ML-HSEsol gives AcVO4 (P2/m) (remark: without LO-TO splitting) a highest-frequency Γ mode without LO–TO splitting of 928 cm-1. ML-r2SCAN+rVV10 predicts that Ni3SnBi (Pnma) (remark: without LO-TO splitting) has a highest-frequency Γ mode without LO–TO splitting of 251 cm-1. ML-r2SCAN+U gives CrTiMoO6 (P42nm) (remark: without LO-TO splitting) a highest-frequency Γ mode without LO–TO splitting of 802 cm-1. ML-DFT (r2SCAN) predicts that Ta6Si2Pd9O31 (P21) (remark: without LO-TO splitting) has a highest-frequency Γ mode without LO–TO splitting of 943 cm-1. ML-r2SCAN+U gives Mn7Nb7V3O26F8 (P-1) (remark: without LO-TO splitting) a highest-frequency Γ mode without LO–TO splitting of 836 cm-1. ML-DFT (r2SCAN) gives Ba3BeSc2Sb2O12 (P21/m) (remark: without LO-TO splitting) a highest-frequency Γ mode without LO–TO splitting of 840 cm-1. ML-r2SCAN+rVV10 predicts that C7H4N2O2 (P212121) (remark: without LO-TO splitting) has a highest-frequency Γ mode without LO–TO splitting of 3183 cm-1. ML-DFT (r2SCAN) gives Ca2YGe5P2Rh5 (R3m) (remark: without LO-TO splitting) a highest-frequency Γ mode without LO–TO splitting of 373 cm-1. ML-r2SCAN+U gives MnZrTeO6 (P312) (remark: without LO-TO splitting) a highest-frequency Γ mode without LO–TO splitting of 702 cm-1. ML-r2SCAN+rVV10 gives BaCd2As2 (P63) (remark: without LO-TO splitting) a highest-frequency Γ mode without LO–TO splitting of 182 cm-1. ML-hybrid DFT (HSE06) predicts that Ba2Y4Ru2XeO16 (P21) (remark: without LO-TO splitting) has a highest-frequency Γ mode without LO–TO splitting of 786 cm-1. ML-PBE0 predicts that CaDy2O4 (Pnma) (remark: without LO-TO splitting) has a highest-frequency Γ mode without LO–TO splitting of 650 cm-1.